Approximate values from a learned model for real and hypothetical materials (not first-principles results)

At the ML-r2SCAN meta-GGA level, Na<sub>2</sub>TiO<sub>3</sub> (Cmcm) shows a phonon free energy at 1000 K of -235 meV/atom.
At the ML-r²SCAN shifted to the HSE06 gap level, La<sub>4</sub>Ga<sub>12</sub>Cu<sub>3</sub>Te<sub>32</sub>Au<sub>9</sub> (P-42<sub>1</sub>m) shows an estimated onset energy in excess of the band gap E<sub>g</sub> of 0.175 eV.
According to ML-r²SCAN+rVV10, Ba3Ga2Se6 (C2/c) has a splitting of the top two valence bands of 0.041 eV.
At the ML-r²SCAN shifted to the HSE06 gap level, GaAlSb<sub>2</sub> (I-42d) shows a RI at 589 nm (polarization ⊥ c) of 4.22.
At the ML-r2SCAN meta-GGA level, BaCr<sub>5</sub>Se<sub>8</sub> (C2/m) shows an RMS Fermi velocity of 1.73 ×10⁵ m/s.
According to ML-r²SCAN with HSE06 band edges, an As<sub>S</sub> center in BiRhS (P2<sub>1</sub>3) (growth conditions most conducive to defect formation) (remark: further charges may be stable) has a ΔE<sub>f</sub>(q = +1) with the Fermi energy at the VBM of 1.22 eV.
At the ML-r2SCAN meta-GGA level, Li<sub>6</sub>Ru<sub>2</sub>S<sub>7</sub> (R32) shows a magnetic polarization J of 0.006 T.
According to ML-r2SCAN meta-GGA, LaYHf<sub>2</sub> (Amm2) has a C66 of 33.5 GPa.
According to ML-r²SCAN+rVV10 shifted to the HSE06 gap, NaCsO (C2/m) has a refractive index at 589 nm of 1.89.
According to ML-r2SCAN meta-GGA, CaMg<sub>2</sub>Ga<sub>7</sub>Cu<sub>6</sub>Pd<sub>2</sub> (P-6) has a formation energy per atom including spin-orbit coupling of -0.29 eV atom⁻¹.
According to ML-r²SCAN with HSE06 band edges, TiIr on a CdZnTe<sub>2</sub>(110) substrate (remark: this method failed a lab check) has a p-SBH of 1.06 eV.
At the ML-HSE06 hybrid DFT level, Y<sub>2</sub>VO<sub>4</sub>(PO<sub>4</sub>) (I-4m2) shows a normal-incidence reflectance below the band gap of 0.086.
According to ML-r2SCAN meta-GGA, Rh<sub>4</sub>Sc (Pm-3) has a small-sphere absorption in water over the 700–1350 nm range of 2.40 μm²/μm³.
At the ML-r2SCAN meta-GGA level, BaMoGe (Pnma) shows a Pugh ratio (K/G) of 1.95.
According to ML-r²SCAN shifted to the HSE06 gap, Sr<sub>3</sub>(BO<sub>3</sub>)As (P6<sub>3</sub>/mmc) has a c-axis refractive index at 589 nm of 2.26.
At the ML-r2SCAN meta-GGA level, MgHfZr2C (P4/mmm) shows a N(E<sub>F</sub>) of 0.417 per eV per atom.